Estimates for ideal, clean interfaces

We ran ML-predicted r2SCAN+rVV10 on hexagonal Nb₃Se₄(101̄0)/cubic PtP₂(110) (remark: this method failed a lab check: work of separation) and found that its work of separation W_sep is 1.46 J/m2.
When monoclinic Nb₆C₅(110)/TaN(101̄1) (P6̄m2) is calculated with ML-predicted r2SCAN+rVV10, the work of separation W_sep is 3.78 J/m2.
We ran ML-predicted r2SCAN+rVV10 on hexagonal YCu₅(101̄0)/NaCl-type HoAs(100) and found that its work of separation W_sep is 1.85 J/m2.
We ran ML-predicted r2SCAN+rVV10 on cubic Nb₃Pt(100)/orthorhombic Ni₂Ge(100) and found that its work of separation W_sep is 3.94 J/m2.
We ran ML-predicted r2SCAN+rVV10 on Pnma NiGe(001) on Fm-3m ThP(100) and found that its work of separation W_sep is 1.72 J/m2.
When Sr(001) on MoO2(100) (tugarinovite structure) is calculated with ML-predicted r2SCAN+rVV10 (remark: this method has passed no lab check, and failed one on pairs that react), the work of separation W_sep is 1.96 J/m2.
We ran ML-predicted r2SCAN+rVV10 on hexagonal LiPd(0001)/hexagonal Sr(0001) and found that its work of separation W_sep is 2.58 J/m2.
When P6/mmm ThIr5(11-21) on Fm-3m Cu(111) is calculated with ML-predicted r2SCAN+rVV10, the work of separation W_sep is 3.76 J/m2.
When tetragonal Sn(100)/orthorhombic TlAgTe(001) is calculated with ML-predicted r2SCAN+rVV10 (remark: this method failed a lab check: work of separation), the work of separation W_sep is 0.7 J/m2.
We ran ML-predicted r2SCAN+rVV10 on rhombohedral CdCl₂(0001)/β-Mg₂Si(111) and found that its work of separation W_sep is 0.28 J/m2.
When orthorhombic ScGe₂(010)/C15 YRh₂(111) is calculated with ML-predicted r2SCAN+rVV10, the work of separation W_sep is 3.48 J/m2.
We ran ML-predicted r2SCAN+rVV10 on kagome CoSn(101̄0)/cubic ScPt(110) and found that its work of separation W_sep is 2.58 J/m2.
We ran ML-predicted r2SCAN+rVV10 on Pm-3m ZrIr3(100) on I-42d ZnSnP2(110) (remark: this method failed a lab check: work of separation) and found that its work of separation W_sep is 3.8 J/m2.
When body-centered tetragonal In(001)/β′-TaRu(110) is calculated with ML-predicted r2SCAN+rVV10, the work of separation W_sep is 2.76 J/m2.
We ran ML-predicted r2SCAN+rVV10 on cubic Cu₃Au(110)/cubic InAs(110) (remark: this method failed a lab check: work of separation) and found that its work of separation W_sep is 1.5 J/m2.
When Li(110) on O-ended PdCoO2(0001) (delafossite structure) is calculated with ML-predicted r2SCAN+rVV10 (remark: this method has passed no lab check, and failed one on pairs that react), the work of separation W_sep is 5.26 J/m2.